Surrogate-model predictions

estimated r2SCAN+rVV10 predicts that P6/mmm LaCu2(0001) on P6322 BaAl2O4(0001) (remark: this method failed a lab check: work of separation) has a work of separation of 1.61 J/m².
estimated r2SCAN+rVV10 gives cubic ScPd3 (110)/tetragonal ZnSiAs2 (101) (remark: this method failed a lab check: work of separation) a work of separation of 2.1 J/m².
estimated r2SCAN+rVV10 predicts that cubic YN (100)/cubic Si (100) has a work of separation of 1.35 J/m².
estimated r2SCAN+rVV10 predicts that tetragonal WSi2 (001)/cubic Pd13Te3 (100) has a work of separation of 3.94 J/m².
estimated r2SCAN+rVV10 predicts that monoclinic MoO2 (010)/hexagonal Ta4AlC3 (0001) has a work of separation of 3.81 J/m².
estimated r2SCAN+rVV10 predicts that P63/mmc Zr(0001) on Fm-3m VN(100) has a work of separation of 3.59 J/m².
estimated r2SCAN+rVV10 predicts that CoAl(110) on LiF(001) (rock salt structure) (remark: this method failed a lab check: a work of adhesion's change between two substrates) has a work of separation of 0.34 J/m².
estimated r2SCAN+rVV10 gives mullite-type Bi2Al4O9 (010)/α-SrTa2O6 (100) a work of separation of 0.94 J/m².